Estimated by a model fitted to DFT

{"compound": "face-centered cubic Pt(111)/hexagonal BeO(0001)A interface", "method": "ML-estimated r²SCAN+rVV10", "remark": "this method failed a lab check: work of separation", "work per unit area to separate the interface into two free surfaces [J/m2]": 1.32}
{"compound": "V2O5(001) (shcherbinaite type) with a K(110) overlayer", "method": "ML-estimated r²SCAN+rVV10", "remark": "this method failed a lab check: a work of adhesion's change between two substrates", "reversible work per unit area to separate the interface into two free surfaces [J/m2]": 1.8}
{"compound": "tetragonal FePt(100)/rhombohedral Bi2Se3(0001) interface", "method": "ML-estimated r²SCAN+rVV10", "remark": "this method failed a lab check: work of separation", "work per unit area to separate the interface into two free surfaces [J/m2]": 1.57}
{"compound": "V-ended VB2(0001) (aluminium diboride type) with a Pd(111) overlayer", "method": "ML-estimated r²SCAN+rVV10", "remark": "this method has passed no lab check, and failed one on pairs that react", "reversible work per unit area to separate the interface into two free surfaces [J/m2]": 5.27}
{"compound": "inverse perovskite Ti3InN(100)/hexagonal Ti2AlC(0001) interface", "method": "ML-estimated r²SCAN+rVV10", "work per unit area to separate the interface into two free surfaces [J/m2]": 3.63}
{"compound": "Pm-3m CoAl(110) on Pm-3n Mo3Ga(110)", "method": "ML-estimated r²SCAN+rVV10", "work per unit area to separate the interface into two free surfaces [J/m2]": 4.67}
{"compound": "cubic FeNi3(111)/orthorhombic GeS(100) interface", "method": "ML-estimated r²SCAN+rVV10", "remark": "this method failed a lab check: work of separation", "work per unit area to separate the interface into two free surfaces [J/m2]": 1.64}
{"compound": "simple cubic Po(100)/orthorhombic Y3TaO7(010) interface", "method": "ML-estimated r²SCAN+rVV10", "remark": "this method failed a lab check: work of separation", "work per unit area to separate the interface into two free surfaces [J/m2]": 0.54}
{"compound": "cubic YPt3(100)/cubic PbS(110) interface", "method": "ML-estimated r²SCAN+rVV10", "remark": "this method failed a lab check: work of separation", "work per unit area to separate the interface into two free surfaces [J/m2]": 1.84}
{"compound": "cubic Nb3Ge(111)/cubic MgAu(111) interface", "method": "ML-estimated r²SCAN+rVV10", "work per unit area to separate the interface into two free surfaces [J/m2]": 2.75}
{"compound": "spinel MgSc2S4(110)/cubic Rb2PbCl6(110) interface", "method": "ML-estimated r²SCAN+rVV10", "work per unit area to separate the interface into two free surfaces [J/m2]": 0.4}
{"compound": "orthorhombic Pd2B(110)/rhombohedral AlF3(10-14) interface", "method": "ML-estimated r²SCAN+rVV10", "remark": "this method failed a lab check: work of separation", "work per unit area to separate the interface into two free surfaces [J/m2]": 0.5}
{"compound": "D03 LaMg3(110)/orthorhombic ScGe(010) interface", "method": "ML-estimated r²SCAN+rVV10", "work per unit area to separate the interface into two free surfaces [J/m2]": 1.49}
{"compound": "CsCl-type HoRh(110)/cubic Rb2PtCl6(110) interface", "method": "ML-estimated r²SCAN+rVV10", "remark": "this method failed a lab check: work of separation", "work per unit area to separate the interface into two free surfaces [J/m2]": 1.85}
{"compound": "P63/mmc Sr(10-11) on Pnma SrH2(011)", "method": "ML-estimated r²SCAN+rVV10", "remark": "this method failed a lab check: work of separation", "work per unit area to separate the interface into two free surfaces [J/m2]": 0.72}
{"compound": "Fm-3m Cu(110) on I4/mcm Ni2B(211)", "method": "ML-estimated r²SCAN+rVV10", "work per unit area to separate the interface into two free surfaces [J/m2]": 3.57}
{"compound": "hexagonal Na3P(0001)/tetragonal SrO2(001) interface", "method": "ML-estimated r²SCAN+rVV10", "work per unit area to separate the interface into two free surfaces [J/m2]": 0.49}
{"compound": "tetragonal Ti4O5(101)/cubic ScSe(100) interface", "method": "ML-estimated r²SCAN+rVV10", "work per unit area to separate the interface into two free surfaces [J/m2]": 1.81}
{"compound": "tetragonal Cu2ZnSiTe4(001)/cubic LiBr(100) interface", "method": "ML-estimated r²SCAN+rVV10", "work per unit area to separate the interface into two free surfaces [J/m2]": 0.25}
{"compound": "tetragonal Sn(100)/orthorhombic Zn2SnO4(001) [spinel (100)] interface", "method": "ML-estimated r²SCAN+rVV10", "remark": "this method failed a lab check: work of separation", "work per unit area to separate the interface into two free surfaces [J/m2]": 1.37}
{"compound": "I4/mmm Sr4P2O(001) on Fm-3m RbCl(100)", "method": "ML-estimated r²SCAN+rVV10", "work per unit area to separate the interface into two free surfaces [J/m2]": 0.7}
{"compound": "hexagonal ZrB2(10-11)/cubic Laves phase NdMg2(100) interface", "method": "ML-estimated r²SCAN+rVV10", "work per unit area to separate the interface into two free surfaces [J/m2]": 2.54}
{"compound": "P63/mmc Mg(0001) on P-3m1 Nd2O2S(0001)", "method": "ML-estimated r²SCAN+rVV10", "remark": "this method failed a lab check: work of separation", "work per unit area to separate the interface into two free surfaces [J/m2]": 0.7}
{"compound": "cubic NiAl(110)/orthorhombic Nb3B4(001) interface", "method": "ML-estimated r²SCAN+rVV10", "work per unit area to separate the interface into two free surfaces [J/m2]": 3.78}
{"compound": "rhombohedral KTbS2(0001)/orthorhombic LaAsTe(100) interface", "method": "ML-estimated r²SCAN+rVV10", "work per unit area to separate the interface into two free surfaces [J/m2]": 1.07}
{"compound": "cubic ZrB12(111)/cubic BaF2(111) interface", "method": "ML-estimated r²SCAN+rVV10", "remark": "this method failed a lab check: work of separation", "work per unit area to separate the interface into two free surfaces [J/m2]": 0.7}
{"compound": "Fm-3m ZrB12(100) on Pm-3n Nb3Ge(100)", "method": "ML-estimated r²SCAN+rVV10", "work per unit area to separate the interface into two free surfaces [J/m2]": 5.46}
{"compound": "monoclinic Pd5B2(100)/monoclinic ScTaO4(110) interface", "method": "ML-estimated r²SCAN+rVV10", "remark": "this method failed a lab check: work of separation", "work per unit area to separate the interface into two free surfaces [J/m2]": 1.14}
{"compound": "rhombohedral AlF3(01-12)/tetragonal CdZnTe2(100) [zincblende (110)] interface", "method": "ML-estimated r²SCAN+rVV10", "work per unit area to separate the interface into two free surfaces [J/m2]": 0.22}
{"compound": "cubic CdSe(100)/rhombohedral CuGaO2(01-12) interface", "method": "ML-estimated r²SCAN+rVV10", "work per unit area to separate the interface into two free surfaces [J/m2]": 0.64}
{"compound": "cubic V3Ge(111)/B2 TbZn(111) interface", "method": "ML-estimated r²SCAN+rVV10", "work per unit area to separate the interface into two free surfaces [J/m2]": 3.32}
{"compound": "orthorhombic perovskite SrNbO3(100)/orthorhombic perovskite SrRuO3(100) interface", "method": "ML-estimated r²SCAN+rVV10", "work per unit area to separate the interface into two free surfaces [J/m2]": 4.13}